# Estimates from a network trained on simulations for possibly hypothetical materials

When K(H3PS4)(H2PS4) (space group P21/c, no. 14) is calculated with ML-r2SCAN (remark: without LO-TO splitting), the highest-frequency Γ mode without LO–TO splitting is 1993 cm-1.
We ran ML-r2SCAN on Sc6CuIn5 (space group R3m, no. 160) and found that its ΔEf is -0.45 eV/atom.
When the KTa0.5Nb0.5O3/KNbO3 heterojunction, pseudomorphic on PbSnO3(001) is calculated with an ML model of a dielectric-dependent hybrid+SOC (remark: this method failed a lab check), the conduction band discontinuity ΔEc (positive if higher in KNbO3) is -0.29 eV.
We ran ML-r2SCAN+rVV10 on Y6ZnS3Se2 (space group C2/m, no. 12) and found that its modulus of rigidity (G) is 51 GPa.
We ran ML-r2SCAN on Na6BO3 (space group Cm, no. 8) and found that its modulus of rigidity (G) is 7.8 GPa.
When N on S's site in Zn4SSe3 (space group R3m) is calculated with ML-r2SCAN+rVV10 with HSE06 band edges (remark: further charges may be stable), the acceptor ionization energy (0/-) is 0.11 eV.
When the (10-12) surface of PdW18S35 (space group P3m1) is calculated with ML-r2SCAN+rVV10, the VBM depth below vacuum is 5.17 eV.
We ran ML-r2SCAN+rVV10 on the Pb3O4 (110)/BeSe (110) interface (remark: this method failed a lab check) and found that its work of separation is 0.58 J m⁻².
When Sm2PdZn2 (space group C2/m, no. 12) is calculated with ML-r2SCAN, the plasma frequency ωp is 3.10 eV.
We ran ML-r2SCAN+rVV10 with HSE06 band edges on Ni on Si's site in Si2SeS3 (space group Cm) (remark: further charges may be stable) and found that its acceptor ionization energy (0/-) is 1.44 eV.
We ran ML-HSE06+SOC on the GaAsSb (Sb fraction 0.5)/InGaAs (In fraction 0.125) heterojunction, pseudomorphic on GaAs(001) (remark: this method failed a lab check) and found that its conduction band discontinuity ΔEc (positive if higher in In0.125Ga0.875As) is -0.34 eV.
When Ca2ThHf6O16 (space group R-3, no. 148) is calculated with ML-r2SCAN, the electron band mass is 3.6 m0.
When the C–O antisite pair in C30H30N2O16Y2 (space group P-1, no. 2) (charge: 0) is calculated with ML-r2SCAN+rVV10, the E_f (close antisite pair) is 3.79 eV.
When BaIrAl4Si2 (space group P4/mmm, no. 123) is calculated with ML-r2SCAN, the estimated energy band gap is 0.00 eV.
We ran ML-r2SCAN on amorphous Fe-C-Nb-Co alloy (21 at.% C, 12 at.% Nb and 10 at.% Co, balance Fe) (remark: a learned potential made the glass) and found that its per-atom formation energy is 0.16 eV/atom.
We ran ML-r2SCAN+rVV10 on Sr4BiPO (space group I4mm) and found that its ΔEf is -1.78 eV/atom.
When amorphous silicon titanium magnesium oxide (Si0.51Ti0.33Mg0.16O1.84) is calculated with ML-r2SCAN with HSE06's shift (remark: a learned potential made the glass; this method failed a lab check), the estimated optical band gap Eg from the Tauc plot is 4.52 eV.
When Mg3Rh4O8 (space group P1) is calculated with ML-r2SCAN+U, the ΔEf is -1.69 eV/atom.
We ran ML-r2SCAN on the (0001) surface of Nb4GeC2 (space group P63/mmc, no. 194) and found that its work function is 4.83 eV.
We ran ML-r2SCAN on V3Al/a-Al2O3 (remark: a learned potential made the glass; this method failed a lab check) and found that its effective metal work function is 3.83 eV.
We ran ML-r2SCAN+rVV10 on a-AlLaHfON (24.2 at.% Al, 14.4 at.% La, 2.5 at.% Hf, 51.3 at.% O and 7.7 at.% N) (remark: a learned potential made the glass) and found that its mass density is 4.92 g/cm3.
We ran ML-r2SCAN on Li3Ac3Mg3Ag3P13 (space group Cmm2) (at 300 K) and found that its isotope-pure lattice thermal conductivity (LTC) is 1.51 W m-1 K-1.
We ran ML-r2SCAN on the (10-10) surface of Nb3Mo2Ge3C (space group P63/mcm, no. 193) and found that its work function is 4.76 eV.
We ran ML-PBEsol on Am8MnSc2PbN5 (space group P3m1, no. 156) and found that its modulus of rigidity (G) is 47.9 GPa.